Learned estimates of DFT results for known or invented materials.

Calculations on cubic ScN(100)/tetragonal Na3PaF8(110) with ML-r2SCAN+rVV10 with HSE06 band edges yield a valence band offset ΔEv (positive if lower in Na3PaF8) of 5.5 eV.